Estimates for ideal, clean interfaces

Compound	Theory	Remark	Interface separation energy [J m⁻²]
WB₂(0001) deposited on TiC(100)	estimated r2SCAN+rVV10	-	4.69
Ti₃AlC(111) deposited on PtIn₂(111)	estimated r2SCAN+rVV10	-	2.53
CoGa₃(111) deposited on Mg₄Nb₂O₉(0001)	estimated r2SCAN+rVV10	this method failed a lab check: work of separation	0.99
NbAs(101) deposited on PdSi(111)	estimated r2SCAN+rVV10	-	2.92